ZnNi$_3$P$_2$ (P-3m1) by ML-r2SCAN, quasi-harmonic to first order -> r2SCAN-calculated average linear thermal expansivity at T = 300 K 16.0 ppm/°C
Sr$_6$CaZr(BO$_3$)$_6$ (R-3), Li$_{\mathrm{Sr}}$ defect by ML-HSE (remark: further charges may be stable) -> E(0/-1) - E$_{VBM}$ 0.93 eV
SrZr$_2$O$_5$ (P6$_3$) by ML-r²SCAN -> hole eff. mass 4.3 m₀
Fe$_3$MgZn$_4$ (I4/mmm) by ML-r²SCAN -> plasma energy ħω_p (r2SCAN) 5.18 eV
Na$_2$LaY$_4$O$_{12}$I (R-3), (10-14) face by ML-r2SCAN+rVV10 -> ionisation energy 5.16 eV
Ca$_2$CuO$_2$Br$_2$ in bilayer form by ML-r2SCAN+rVV10 (remark: this method failed a lab check) -> work of separation 0.274 J/m²
ZrGaGe (Cmcm), (131) face by ML-r²SCAN -> *CO adsorption energy ΔE from r2SCAN -1.69 eV
Y$_3$Te$_8$PdRh$_4$Au$_2$ (I-4m2) by ML-GGA-PBEsol -> intrinsic resistivity at 300 K 92 μΩ cm
W$_3$S$_4$Se$_2$ (P3m1) by ML-r2SCAN+rVV10 -> average electron effective mass 0.47 m₀
trigonal Pt(10-10) contacted by hexagonal V$_2$AlC(0001) by ML-r2SCAN+rVV10 with HSE06 band edges (remark: this method failed a lab check) -> electron Schottky barrier 0.82 eV
LuCuSe$_2$ (C2/m), temperature: 300 K by ML-r²SCAN -> lattice thermal conductivity without isotope scattering 2.33 W m⁻¹ K⁻¹
Ni$_2$Ga (Pnma) by ML-r²SCAN (remark: without LO-TO splitting) -> highest optical phonon frequency at Γ 287 cm⁻¹